Values estimated by a neural network for materials that may not exist (not calculations)

When Ti4Mn2N (P2_1/c, no. 14) is calculated with ML-r2SCAN, the predicted Eg is 0.00 eV.

When amorphous Ge26Te65Se9 is calculated with ML-r²SCAN with HSE06's shift (remark: a learned potential made the glass; this method failed a lab check), the predicted optical band gap Eg from the Tauc plot is 0.64 eV.

When a K2PdCl6 (110) [Fm-3m]/InSe (0001) [P-6m2] stack is calculated with ML-r²SCAN+rVV10 with HSE06 band edges, the barrier height for holes going from K2PdCl6 to InSe is -1.99 eV.

When Sn4Se4S (P2_1/m, no. 11) is calculated with ML-r²SCAN+rVV10, the bulk elastic modulus is 28.7 GPa.